* Rb2LiMgH4 (space group Fddd, No. 70): ML-r2SCAN shifted to the HSE06 gap predicted E_onset − Eg 0.252 eV
* RbCsUS4 (space group Cmcm, No. 63): ML-r2SCAN shifted to the HSE06 gap + spin-orbit coupling predicted E_onset − Eg 0.068 eV
* Cs2Zr(TaO4)2 (space group P3m1, No. 156): ML-r2SCAN shifted to the HSE06 gap predicted E_onset − Eg 0.218 eV
* GdCrO2S (space group P4mm, No. 99): ML-r2SCAN shifted to the HSE06 gap predicted E_onset − Eg 0.452 eV